At the ML-r2SCAN+rVV10 level, TaK₃Se₄ [Pnma] shows a m*_h,∥c of 4 m_e. According to ML-r2SCAN+rVV10, HfLi₂K₂Te₄ [I-42m] has a m*_h,∥c of 0.8 m_e. According to ML-r2SCAN+rVV10, LaBaNaCl₆ [P-31c] has a m*_h,∥c of 3 m_e. At the ML-r2SCAN+U level, AgCo₂TaPaLiO₈ [P2₁] shows a m*_h,∥c of 8 m_e. At the ML-r2SCAN+rVV10 level, CdLi₂AsP₃C [C2/c] shows a m*_h,∥c of 0.5 m_e. According to ML-r2SCAN meta-GGA, BaSr3Ti4O12 [I4mm] has a m*_h,∥c of 2.9 m_e. At the ML-r2SCAN meta-GGA level, Mg3Ru2O9 [P-1] shows a m*_h,∥c of 8 m_e. At the ML-r2SCAN meta-GGA level, Cu2CdGeS4 [Pmn21] shows a m*_h,∥c of 1.7 m_e. According to ML-r2SCAN meta-GGA, BaYOP [Pca21] has a m*_h,∥c of 0.9 m_e. According to ML-r2SCAN+rVV10, PaK₃As₈ [I-42m] has a m*_h,∥c of 1.5 m_e. At the ML-r2SCAN+rVV10 level, Cs2TlCaCl5 [P4/mmm] shows a m*_h,∥c of 2.9 m_e. At the ML-r2SCAN meta-GGA level, NaAc(SO4)2 [P-3] shows a m*_h,∥c of 4 m_e.